Estimates, from a fitted model

For each compound: ML-estimated volume per atom [Å³]; ML-estimated Debye temperature Θ_D [kelvin]; ML-estimated volume modulus [gigapascals]
Cs<sub>2</sub>MgGeSb<sub>2</sub>Te<sub>7</sub>: 37.4 135 17.0
Na2Ca2Se3O12: 13.83 365 49.3
Rb<sub>2</sub>PtC<sub>4</sub>S<sub>4</sub>N<sub>4</sub>: 21.2 176 13.1
IrH<sub>14</sub>I<sub>2</sub>N<sub>8</sub>F<sub>6</sub> (P2<sub>1</sub>/c, No. 14): 11.54 214 13.2
Gd<sub>5</sub>Sb<sub>3</sub>H: 25.5 225 65
RbNaH<sub>6</sub>SeO<sub>6</sub>: 11.76 304 22.6
Gd0.99Sm0.01ScO3 (Pnma): 12.58 514 175
GeNi<sub>2</sub>Tm: 15.09 322 133
RbCdAsO<sub>4</sub>: 16.44 274 46.1
K<sub>3</sub>CeAs<sub>2</sub>Se<sub>8</sub>: 30.6 159 18.4
CsDy<sub>2</sub>Cu<sub>0.25</sub>Ag<sub>0.75</sub>Se<sub>4</sub>: 27.6 199 46.1
Sn<sub>0.92</sub>Si<sub>0.08</sub>H<sub>5</sub>C<sub>3</sub>I<sub>3</sub>N: 20.0 145 10.1
K<sub>2</sub>Al<sub>2</sub>B<sub>2</sub>Se<sub>7</sub>: 26.8 185 18.4
AgZrCuF<sub>7</sub>: 13.56 272 42.7
FeV<sub>2</sub>H<sub>6</sub>NO<sub>8</sub>: 9.83 405 45.6
Y<sub>3</sub>Zn<sub>9</sub>H<sub>19</sub>Cl<sub>8</sub>O<sub>19</sub>: 12.20 336 47.5
TbC3O5I9H2: 28.5 127 11.1
Br<sub>2</sub>O<sub>3</sub> (dibromine trioxide): 17.89 188 16.6
CsCdP: 30.2 193 25.6
Nd<sub>2</sub>MgSi<sub>2</sub>: 23.4 358 72
Cs4V2H2O5F8: 17.89 183 19.4
KZn3S2IO9: 15.47 306 43.6
Ba2ZrPtO6: 13.88 439 167
NbAl<sub>2</sub>O<sub>6</sub>: 9.99 763 204
ZnAuClO2: 16.90 215 49.9
TiPt<sub>2</sub>: 15.21 309 218
Cs<sub>2</sub>Ba<sub>2</sub>Sb<sub>4</sub>Mo<sub>2</sub>O<sub>15</sub>: 19.14 220 33.4
BaMnSn (P4/nmm): 30.6 190 31.3
CaFeP: 17.74 398 69
La1.9Pr0.1TeO6: 14.78 373 120
K<sub>2</sub>ScAsMoO<sub>8</sub>: 15.80 346 45.7
Mg<sub>2</sub>YbTaO<sub>6</sub> (P2<sub>1</sub>/c, No. 14): 11.16 495 163